Machine-learning estimates, not calculations

estimated r²SCAN+rVV10 run on CuSe2 (010) deposited on TiAl (110) finished: W_sep = 2.66 J m⁻²
estimated r²SCAN+rVV10 run on AuSn (10-11) deposited on V2AlC (10-10) finished: W_sep = 1.75 J m⁻²
estimated r²SCAN+rVV10 run on Pd2Ge (10-10) deposited on Au (111) finished: W_sep = 2.44 J m⁻²
estimated r²SCAN+rVV10 run on RuSi (100) deposited on Ga2AsP (112) [zincblende (110)] finished: W_sep = 1.83 J m⁻²
estimated r²SCAN+rVV10 run on Sr3SiO (100) deposited on CaO (100) finished: W_sep = 0.43 J m⁻²
estimated r²SCAN+rVV10 run on VRh3 (100) deposited on CuAl2 (101) finished: W_sep = 4.44 J m⁻²
estimated r²SCAN+rVV10 run on Fm-3m Fe3Si(100) on Fm-3m NaCl(110) (remark: this method failed a lab check: work of separation) finished: W_sep = 0.57 J m⁻²
estimated r²SCAN+rVV10 run on WSi2 (101) deposited on KO (111) (remark: this method failed a lab check: work of separation) finished: W_sep = 0.68 J m⁻²
estimated r²SCAN+rVV10 run on ScF3 (100) deposited on CaSe (100) finished: W_sep = 0.6 J m⁻²
estimated r²SCAN+rVV10 run on K3Sb (0001) deposited on MgH2 (101) finished: W_sep = 0.31 J m⁻²
estimated r²SCAN+rVV10 run on Pm-3m BaSnO3(100) on Fm-3m Li2S(110) finished: W_sep = 1.18 J m⁻²
estimated r²SCAN+rVV10 run on ZrTe (10-10) deposited on ThP (100) finished: W_sep = 0.78 J m⁻²
estimated r²SCAN+rVV10 run on Cr2AlC (0001) deposited on Au (100) finished: W_sep = 3.76 J m⁻²
estimated r²SCAN+rVV10 run on LaRh2 (100) deposited on Cu3Au (100) finished: W_sep = 3.5 J m⁻²
estimated r²SCAN+rVV10 run on Hf (0001) deposited on rhombohedral CuAlO2 (11-20) (remark: this method failed a lab check: work of separation) finished: W_sep = 2.32 J m⁻²
estimated r²SCAN+rVV10 run on HfO2 (010) [Pbca] deposited on LiBr (110) finished: W_sep = 1.42 J m⁻²